Machine-learning estimates, not calculations

When P-3m1 Sb2Te(0001) on F-43m ZnTe(110) is calculated with ML-estimated r2SCAN+rVV10 (remark: this method failed a lab check: work of separation), the work of separation per unit area is 0.2 J/m2.
When the Ru(0001)/NaTaO3(001) interface is calculated with ML-estimated r2SCAN+rVV10 (remark: this method failed a lab check: a work of adhesion's change between two substrates), the interface separation energy is 1.26 J/m2.
When Cu3Au(111) covered by Mn3Ga(001) is calculated with ML-estimated r2SCAN+rVV10, the work of separation per unit area is 3.01 J/m2.
When K2Te(111) covered by AgGaS2(103) is calculated with ML-estimated r2SCAN+rVV10, the work of separation per unit area is 0.48 J/m2.
When cubic CdS(111)A covered by PdAs2(111) is calculated with ML-estimated r2SCAN+rVV10 (remark: this method failed a lab check: work of separation), the work of separation per unit area is 1.17 J/m2.
When PbS(110) covered by t-ZrO2(100) is calculated with ML-estimated r2SCAN+rVV10, the work of separation per unit area is 0.74 J/m2.
When P-3m1 PtSe2(0001) on Fm-3m GeTe(111) is calculated with ML-estimated r2SCAN+rVV10 (remark: this method failed a lab check: work of separation), the work of separation per unit area is 0.35 J/m2.
When hexagonal NbN(10-10) covered by CoGa3(001) is calculated with ML-estimated r2SCAN+rVV10, the work of separation per unit area is 2.21 J/m2.
We ran ML-estimated r2SCAN+rVV10 on Ru2Si(010) covered by Mo(110) and found that its work of separation per unit area is 5.22 J/m2.
When In(101) on B-ended YB2(0001) (aluminium diboride structure) is calculated with ML-estimated r2SCAN+rVV10 (remark: this method has passed no lab check, and failed one on pairs that react), the interface separation energy is 2.43 J/m2.
When TbN(100) covered by In2Ge2O7(110) is calculated with ML-estimated r2SCAN+rVV10, the work of separation per unit area is 1.83 J/m2.
When Ca2Sn(001) covered by Er(0001) is calculated with ML-estimated r2SCAN+rVV10 (remark: this method failed a lab check: work of separation), the work of separation per unit area is 1.47 J/m2.
When CuAl2(211) covered by ScRh3(100) is calculated with ML-estimated r2SCAN+rVV10, the work of separation per unit area is 5.03 J/m2.
We ran ML-estimated r2SCAN+rVV10 on HoTl(100) covered by hexagonal NbN(10-10) and found that its work of separation per unit area is 3.21 J/m2.
We ran ML-estimated r2SCAN+rVV10 on Rh2O3(001) covered by rhombohedral LaAlO3(10-14) and found that its work of separation per unit area is 2.26 J/m2.
We ran ML-estimated r2SCAN+rVV10 on Pnnm NiSb2(010) on Pm-3m Sc3InN(100) and found that its work of separation per unit area is 1.95 J/m2.
We ran ML-estimated r2SCAN+rVV10 on P-62m Pt2Ge(11-21) on Pm-3m TbMg(100) and found that its work of separation per unit area is 3.71 J/m2.
We ran ML-estimated r2SCAN+rVV10 on Pt(110) covered by ZrRh3(111) and found that its work of separation per unit area is 4.42 J/m2.
When monoclinic MoO2(10-1) covered by Ir3Si4(100) is calculated with ML-estimated r2SCAN+rVV10, the work of separation per unit area is 2.31 J/m2.
When Ni3B(010) covered by WC(11-20) is calculated with ML-estimated r2SCAN+rVV10, the work of separation per unit area is 4.94 J/m2.
We ran ML-estimated r2SCAN+rVV10 on CuS(0001) covered by Cu2GeTe3(101) and found that its work of separation per unit area is 0.91 J/m2.
We ran ML-estimated r2SCAN+rVV10 on CoSi2(110) covered by TiRe(110) and found that its work of separation per unit area is 4.88 J/m2.
When MgSiN2(100) covered by AgTaF6(001) is calculated with ML-estimated r2SCAN+rVV10, the work of separation per unit area is 1.29 J/m2.
We ran ML-estimated r2SCAN+rVV10 on LiPd(0001) covered by Cs(111) and found that its work of separation per unit area is 1.43 J/m2.